melt-quenched amorphous As26Ga21Ge13Se40 / an ML model of a learned potential / density 4.66 g/cc
Ir2Sn5Zn3 [P1] / ML-DFT (r2SCAN) / modulus of rigidity 43.8 GPa
(111) Ag7Cr8Hf8Se32Sn surface [Fmm2] / ML-DFT (r2SCAN) / surface energy γ 0.51 J m⁻²
NbO56Si8V15 [R3] / ML-DFT (r2SCAN) / modulus of rigidity 47.6 GPa
In2S6Ta3 [P63/mcm] / ML-DFT (r2SCAN) (remark: without LO-TO splitting) / highest-frequency Γ mode without LO–TO splitting 389 1/cm
CeNi4Pt [F-43m], (100) surface / ML-DFT (r2SCAN) / surface energy γ 1.93 J m⁻²
CoH6NaSr [F-43m] / ML-DFT (r2SCAN) / isotopically pure average lattice thermal conductivity at 300 K (r2SCAN, BTE) 7.5 W/(m K)
film of Ruddlesden-Popper Ca3Ti2O7(100) on orthorhombic Ca3SiO(001) / ML-r²SCAN+rVV10 with HSE06 band edges / valence band lineup (Ca3Ti2O7 measured from Ca3SiO) -4.11 eV
NdSiW [I4/mmm] / ML-r²SCAN, from the Fermi surface / mean intraband plasma frequency 3.25 eV
Al0.4375Ga0.5625As/Ge on Ge(001) / ML-HSE06+SOC (remark: this method failed a lab check) / conduction band lineup (Ge measured from Al0.4375Ga0.5625As) -0.27 eV
Cu5In2 [C2/c], (100) surface / ML-DFT (r2SCAN) / H adsorption energy (r2SCAN) -0.13 eV
LiTaO3(11−20) covered by Mg(0001) / ML-r²SCAN+rVV10 (remark: this method failed a lab check) / interfacial cleavage energy 1.04 J m⁻²